Crystal  Space group  Functional  Remark  Result
AlPa₄Si₃O₁₆  Pmm2  ML-HSE06, on the structure from r2SCAN+U  -  electronic permittivity 4.27
Y₃Cu₂HgSe₁₀S₄  P1̄  ML-r²SCAN  -  mean linear thermal expansion at 300 K 13.5 ppm/K
BaYPuO₆  P3̄1c  ML-r2SCAN+U  -  electron effective mass 28 electron masses
PbTi₃O₇ (001)/cubic NbN (100)  -  ML-r2SCAN+rVV10  this method failed a lab check  work of separation 1.63 J/m²
amorphous As₂₃Ge₁₀Se₆₇  -  ML-r2SCAN with HSE06's shift  a learned potential made the glass; this method failed a lab check  predicted Tauc gap 1.69 eV
Sr₂Ir₂Sn  Fddd  ML-PBEsol  -  phonon-limited resistivity at 300 K 82 μΩ cm
In₆IrO₁₂  R3̄  ML-r2SCAN and HSE06  -  static dielectric constant 24.1
Mg (0001) on Si₃N₄ (101̄0) (β-silicon nitride type)  -  ML-r2SCAN+rVV10 with HSE06 band edges  -  electron barrier 3.12 eV